Estimates for ideal, clean interfaces

- rutile IrO2(110)/tetragonal KN3(001): ML-r²SCAN+rVV10 (remark: this method failed a lab check: work of separation) work of separation 1.45 J/m²
- tetragonal Mo5Ge3(101)/tetragonal TiSb2(110): ML-r²SCAN+rVV10 work of separation 2.61 J/m²
- tetragonal Co2B(101)/cubic Rb2O(110): ML-r²SCAN+rVV10 (remark: this method failed a lab check: work of separation) work of separation 1.23 J/m²
- TiAl(101) on LaGaO3(100) (orthorhombic perovskite structure): ML-r²SCAN+rVV10 (remark: this method failed a lab check: a work of adhesion's change between two substrates) work of separation 2.43 J/m²
- orthorhombic YSi(001)/cubic RuAl(110): ML-r²SCAN+rVV10 work of separation 3.03 J/m²
- tetragonal ZnSnAs2(110)/tetragonal AgAuF4(101): ML-r²SCAN+rVV10 work of separation 1.28 J/m²
- tetragonal Nb4O5(201)/rhombohedral PtTe(0001): ML-r²SCAN+rVV10 work of separation 1.14 J/m²
- fcc Pt(110)/hexagonal LaZn5(10-10): ML-r²SCAN+rVV10 work of separation 4.76 J/m²
- CaCu5-type ThIr5(11-21)/bcc Cs(110): ML-r²SCAN+rVV10 work of separation 1.29 J/m²
- rhombohedral B13C2(0001)/hexagonal C(0001): ML-r²SCAN+rVV10 work of separation 0.87 J/m²
- orthorhombic Ir2Si(100)/hexagonal TiSe(10-10): ML-r²SCAN+rVV10 work of separation 3.24 J/m²
- monoclinic NbSb2(001)/tetragonal Pd4Se(100): ML-r²SCAN+rVV10 work of separation 3.48 J/m²
- AlB2-type ThNi2(0001)/C15 HfMo2(111): ML-r²SCAN+rVV10 work of separation 4.9 J/m²
- P6/mmm YCu5(10-10) on Fm-3m Fe3Al(100): ML-r²SCAN+rVV10 work of separation 3.31 J/m²
- Ni(111) deposited on Sr-terminated cubic perovskite-structured SrMoO3(001): ML-r²SCAN+rVV10 (remark: this method has passed no lab check, and failed one on pairs that react) work of separation 1.51 J/m²
- cubic KBr(110)/cubic Li2S(110): ML-r²SCAN+rVV10 work of separation 0.3 J/m²
- P63/mmc Hf(10-11) on P63/mmc Ti2GaN(0001): ML-r²SCAN+rVV10 work of separation 4.15 J/m²
- Mg(0001) on Ti-ended Ti5Si3(0001) (Mn5Si3 structure): ML-r²SCAN+rVV10 (remark: this method has passed no lab check, and failed one on pairs that react) work of separation 1.81 J/m²
- tetragonal MgF2(110)/half-Heusler YNiSb(100): ML-r²SCAN+rVV10 work of separation 0.75 J/m²
- cubic V3Sb(110)/orthorhombic FeP2(010): ML-r²SCAN+rVV10 (remark: this method failed a lab check: work of separation) work of separation 5.11 J/m²
- cubic V3Si(110)/orthorhombic Ti3B4(001): ML-r²SCAN+rVV10 work of separation 4.54 J/m²
- P4/mbm Nb3Si2(110) on P213 RuSi(110): ML-r²SCAN+rVV10 (remark: this method failed a lab check: work of separation) work of separation 4.8 J/m²
- bcc Na(110)/tetragonal Mo2B(001): ML-r²SCAN+rVV10 work of separation 1.54 J/m²
- tetragonal Zr2Si(101)/tetragonal Hf2Si(101): ML-r²SCAN+rVV10 work of separation 4.85 J/m²
- cubic Ta3Al2C(100)/rock-salt NdTe(100): ML-r²SCAN+rVV10 work of separation 1.98 J/m²
- cubic BaF2(110)/cubic LaAlO3(110): ML-r²SCAN+rVV10 work of separation 0.88 J/m²
- cubic Cs2SnCl6(100)/trigonal SrMg2N2(10-11): ML-r²SCAN+rVV10 work of separation 0.19 J/m²
- cubic AuZn(100)/cubic MgAg(100): ML-r²SCAN+rVV10 work of separation 2.64 J/m²
- L12 ThRh3(110)/rhombohedral Pd20Te7(01-12): ML-r²SCAN+rVV10 work of separation 3.31 J/m²
- P42/mnm V8N(100) on Fm-3m SrSe(100): ML-r²SCAN+rVV10 (remark: this method failed a lab check: work of separation) work of separation 1.46 J/m²
- TiAl(101) deposited on ζ-Fe2N-structured Mo2C(110): ML-r²SCAN+rVV10 (remark: this method has passed no lab check, and failed one on pairs that react) work of separation 3.87 J/m²
- P63/mmc Ti(10-10) on I41md TaAs(001): ML-r²SCAN+rVV10 work of separation 4.88 J/m²